Surrogate-model predictions

estimated HSE06 predicts that one Ni atom in place of a host Al atom with As occupying one O site as its nearest neighbour in α-Al2O3 has a Fermi-level-dependent binding energy at the valence band's top of 1.31 eV.